Estimates for ideal, clean interfaces

When Fd-3m LuRh2(111) on Fm-3m K2Te(111) is calculated with ML-r2SCAN+rVV10 (remark: this method failed a lab check: work of separation), the work of separation is 0.85 J/m².
We ran ML-r2SCAN+rVV10 on the SnSe(100) [Pnma]/BeSe(110) interface and found that its work of separation is 0.28 J/m².
We ran ML-r2SCAN+rVV10 on the Bi$_2$GeO$_5$(100)/TlCl(100) interface and found that its work of separation is 0.31 J/m².
We ran ML-r2SCAN+rVV10 on P6/mmm NbB2(10-11) on Pnma SnSe(100) (remark: this method failed a lab check: work of separation) and found that its work of separation is 0.89 J/m².